Estimated by a model fitted to DFT

We ran ML-predicted r2SCAN+rVV10 on BeSe(100) grown on CaSO₄(010) and found that its work of separation is 0.6 J m-2.
When V(100) grown on Bi₂GeO₅(100) is calculated with ML-predicted r2SCAN+rVV10 (remark: this method failed a lab check: work of separation), the work of separation is 4.1 J m-2.
We ran ML-predicted r2SCAN+rVV10 on Pm-3m YPd3(110) on Fm-3m ZrN(100) and found that its work of separation is 2.6 J m-2.
We ran ML-predicted r2SCAN+rVV10 on TlBr(110) grown on BaSiN₂(010) and found that its work of separation is 0.5 J m-2.
When Be(0001) grown on PdGe(101) is calculated with ML-predicted r2SCAN+rVV10, the work of separation is 2.5 J m-2.
We ran ML-predicted r2SCAN+rVV10 on P63/mmc Er(0001) on C2/m TaSb2(001) and found that its work of separation is 3.3 J m-2.
When VFeSb(100) grown on CaHCl(001) is calculated with ML-predicted r2SCAN+rVV10, the work of separation is 0.5 J m-2.
When SrNb₄O₆(001) grown on ZrCoBi(100) is calculated with ML-predicted r2SCAN+rVV10 (remark: this method failed a lab check: work of separation), the work of separation is 1.6 J m-2.
When In(101) grown on Co₂FeSi(100) is calculated with ML-predicted r2SCAN+rVV10, the work of separation is 2.7 J m-2.
When P63/mmc Pr(0001) on Fddd TiSi2(001) is calculated with ML-predicted r2SCAN+rVV10, the work of separation is 2.8 J m-2.
We ran ML-predicted r2SCAN+rVV10 on Cu(111) grown on Ba₅Ta₄O₁₅(0001) (remark: this method failed a lab check: work of separation) and found that its work of separation is 0.5 J m-2.
When TaB₂(0001) grown on WSi₂(001) is calculated with ML-predicted r2SCAN+rVV10, the work of separation is 4.8 J m-2.